Machine-learning estimates, not calculations

| crystal | system | theory | complex binding energy for n-type limit, E_F = E_c (energy released on pairing) [eV] |
|---|---|---|---|
| baddeleyite-type HfO2 | Fe–Mg complex (Fe_{Hf}–Mg_{Hf}) | estimated HSE06 | -0.73 |